GaInTa2O8 (C2/c)
functional: ML-r2SCAN
AU: 0.36

YPd4Ir (F-43m)
functional: ML-r2SCAN
AU: 0.127

Y2Sb2Mo6S3 (P-62m)
functional: ML-r2SCAN
AU: 0.283

WMoO4 (I4122)
functional: ML-r2SCAN+U
AU: 1.24

Sr2MgV3 (R-3m)
functional: ML-r2SCAN
AU: 0.51

CrPdIn (P-62m)
functional: ML-r2SCAN
AU: 0.69

Lu2MgZrS6 (C2/m)
functional: ML-r2SCAN
AU: 0.58

Tb4Gd2YS8 (Fm-3m)
functional: ML-r2SCAN+rVV10
AU: 1.69

La2CaPd3Pt4 (P-4m2)
functional: ML-r2SCAN+rVV10
AU: 0.54

VPd4Al (P4/mmm)
functional: ML-r2SCAN
AU: 1.21

CaTiMo(KO4)3 (Cc)
functional: ML-r2SCAN+U
AU: 0.51

Sr15Mg5In8Sb3P (Cmm2)
functional: ML-r2SCAN
AU: 0.166

Ca5Cu2In (I4/mcm)
functional: ML-r2SCAN
AU: 0.45

TlTiF5 (Pnma)
functional: ML-r2SCAN+rVV10
AU: 1.65

Ti3W2MoC6 (R-3m)
functional: ML-r2SCAN
AU: 0.089

SrThPd2 (P4/mmm)
functional: ML-r2SCAN
AU: 0.142

SrIrFe4 (P-6m2)
functional: ML-r2SCAN
AU: 0.180

NdB2N2 (P4/mbm)
functional: ML-r2SCAN
AU: 0.76

Mn6Si2CN (P-4m2)
functional: ML-r2SCAN
AU: 0.257

BaSr3Ge2 (Pmc21)
functional: ML-r2SCAN
AU: 0.29

Ir4AgSi3 (R3)
functional: ML-r2SCAN
AU: 0.60

TmAgP2Te6 (P-31c)
functional: ML-r2SCAN+rVV10
AU: 1.19

La2Hf2Al5Zn3Si2Au3 (P4mm)
functional: ML-r2SCAN
AU: 0.33

Ca3U4Zn8CdO24 (P-1)
functional: ML-r2SCAN
AU: 0.51

Ti4V3 (R-3m)
functional: ML-r2SCAN
AU: 0.73

La3Ni2Al3 (C2/m)
functional: ML-r2SCAN
AU: 1.37

HfZr4TiSi4 (P4/m)
functional: ML-r2SCAN
AU: 0.213

Ca2Zn5P6 (P-3m1)
functional: ML-r2SCAN
AU: 0.225

ZrTi3N4 (Pm-3m)
functional: ML-r2SCAN
AU: 0.156

ThRhSb (F-43m)
functional: ML-r2SCAN+rVV10
AU: 0.116

Sr12Ti6O23 (P-1)
functional: ML-r2SCAN+U
AU: 0.090

BiCoO3 (P4mm)
functional: ML-r2SCAN+U
AU: 3.0